Predictions of a model fitted to DFT for real and hypothetical materials (not calculations)

[ML-r²SCAN] amorphous Hf-Li-O-N (cation ratio Hf:Li = 64:36, N/(N+O) = 0.11) (remark: a learned potential made the glass): zero-frequency dielectric constant = 17.6
[ML-r2SCAN with HSE06 band edges] enargite-type copper(I) tetrathiophosphate, neodymium substitutional on copper, under the most favorable growth conditions for the defect (remark: further charges may be stable): midgap formation energy = 3.73 eV
[ML-r²SCAN] NTi on a-HfO₂ (remark: a learned potential made the glass; this method failed a lab check): WF_eff = 3.63 eV
[ML-r²SCAN] amorphous Si47Al41Ti12 oxide (remark: a learned potential made the glass): estimated Eg (with band tails) = 3.10 eV